Values estimated by a neural network for possibly hypothetical materials (not calculations).

Task: estimate the ML-r2SCAN+rVV10 result for the Pb (100)/monolayer MoSe2 junction.
Answer: unrelaxed work of separation W_sep 0.38 J m⁻²

Q: What does ML-r2SCAN+rVV10 give for Cd (0001) on a K2NiF4-type Sr2TiO4 (001) substrate (remark: this method failed a lab check)?
A: The ideal work of separation is 0.66 J m⁻².

Q: What does ML-r2SCAN with HSE06 band edges give for Fe_Sc in ScVO4 (space group I41/a, No. 88) (remark: further charges may be stable)?
A: The E(0/-1) - E_VBM is 2.72 eV.

Task: estimate the ML-DFT-r2SCAN result for Fe in the Ag matrix (T = 650 K).
Answer: grain boundary segregation free energy -0.10 eV